Machine-learning estimates, not calculations

ML-HSE06 predicts that Fe at an interstitial site with Be substituting for Ga as its nearest neighbour in zinc-blende GaSb has an equilibrium binding energy at mid-gap of 0.29 eV.
ML-predicted HSE06 predicts that a complex of substitutional As on the O sublattice and Zr substituting for Ga in monoclinic Ga2O3 has an energy lowering upon pairing, As_O(-1) + Zr_Ga(+1) → As_O–Zr_Ga(0) of 0.24 eV.
ML-estimated HSE06 predicts that Mg on Zn's site next to interstitial N in wurtzite ZnO (P63mc) has a binding energy (positive if they attract) (Fermi level at mid-gap) of 0.24 eV.
ML-predicted HSE06 predicts that a F interstitial paired with an extra, interstitial Fe atom in Si-I has a pair binding energy (F_i(+1) + Fe_i(0) → F_i–Fe_i(+1)) of 0.45 eV.
ML-predicted HSE06 gives the Ga_C-P_Si complex in 4H-SiC a binding energy (Fermi level at the valence band's top) of 0.18 eV.
ML-estimated HSE06 predicts that the N_As-Cr_i pair in zinc-blende GaAs has a binding energy (positive if they attract) (Fermi level at the conduction band's bottom) of 0.44 eV.
estimated HSE06 gives As on the Si site paired with substitutional Fe on the Si sublattice in α-quartz SiO2 a binding energy (positive if they attract) (Fermi level at the valence band's top) of -0.69 eV.
estimated HSE06 predicts that Si at a Te site beside Ga at a Te site in zinc-blende ZnTe has a binding energy (positive if they attract) (between neutral defects) of 0.6 eV.
estimated HSE06 predicts that a nearest-neighbor pair of phosphorus in place of one boron atom and a Ga_B substitution in cubic BN has a defect-pair binding energy for Ga_B(0) + P_B(+1) → Ga_B–P_B(+1) of 0.42 eV.
estimated HSE06 gives Mg on the Ga sublattice adjacent to a single Ge atom replacing In in In0.5Ga0.5As, with In and Ga in alternate (001) planes (the real alloy is mostly random) an association energy for Ge_In(+1) + Mg_Ga(-1) → Ge_In–Mg_Ga(0) of 0.33 eV.
ML-estimated HSE06 predicts that a C interstitial beside a Be atom at an interstitial site in monoclinic HfO2 has a binding energy for Be_i(+2) + C_i(0) → Be_i–C_i(+2) of 0.81 eV.
ML-estimated HSE06 gives Fe at an Al site paired with a N atom at an interstitial site in wurtzite AlN a binding energy (Fermi level at the valence band's top) of 0.11 eV.
ML-estimated HSE06 gives Mg on the Al sublattice as a nearest neighbour of an interstitial Co atom in α-Al2O3 a binding energy (positive if they attract) (between neutral defects) of 6.71 eV.
ML-predicted HSE06 predicts that the Mn_Y-N_O complex in cubic Y2O3 has a reaction energy gain for Mn_Y(-2) + N_O(-1) → Mn_Y–N_O(-3) of -0.33 eV.
estimated HSE06 gives a complex of Al replacing a Zr atom and Si in place of one O atom in Hf0.5Zr0.5O2 in hafnia's polar orthorhombic form, with Hf and Zr in alternate (001) planes a binding energy of the neutral pair of 3.46 eV.
ML-estimated HSE06 predicts that a nearest-neighbor pair of Nb in place of one Mo atom and substitutional Ca on the Mo sublattice in bulk 2H-MoS2 has a complex binding energy, Ca_Mo(-1) + Nb_Mo(-1) → Ca_Mo–Nb_Mo(-2) of -0.28 eV.
ML-HSE06 predicts that the F interstitial immediately neighbouring one Be atom in an interstitial position in cubic Sc2O3 has a pair binding energy (Be_i(+2) + F_i(0) → Be_i–F_i(+2)) of 0.29 eV.
ML-predicted HSE06 predicts that As on N's site next to P on Ga's site in wurtzite GaN has an association energy for As_N(0) + P_Ga(+2) → As_N–P_Ga(+2) of 0.47 eV.
ML-estimated HSE06 gives the nearest-neighbour configuration of a single Sr atom replacing La and interstitial Ni in hexagonal La2O3 a binding energy (attraction positive) for Sr_La(-1) + Ni_i(+3) → Sr_La–Ni_i(+2) of 0.74 eV.
estimated HSE06 gives the nearest-neighbour configuration of one Mg atom in place of a host Ga atom and the Lu-on-Ga substitution in zinc-blende GaP (F-43m) a binding energy at E_F = the conduction band's bottom of 0.01 eV.
ML-predicted HSE06 predicts that the Zn_Si substitutional defect in the first coordination shell of B substituting for Si in β-Si3N4 (P63/m) has a neutral binding energy of 0.69 eV.
ML-estimated HSE06 gives the Hf_Ga-Ta_Zn complex in InGaZnO4 (P2/m) (an ordered alloy) a reaction energy gain for Hf_Ga(+1) + Ta_Zn(+3) → Hf_Ga–Ta_Zn(+4) of -0.65 eV.
ML-HSE06 gives the C-on-Mg substitution directly beside substitutional P on the O site in periclase (MgO) a Fermi-level-dependent binding energy at the conduction band's bottom of 1.73 eV.
estimated HSE06 gives one Cr atom in an interstitial position and the P-on-Ge substitution side by side in diamond-cubic Ge a binding energy (positive if they attract) (between neutral defects) of 0.27 eV.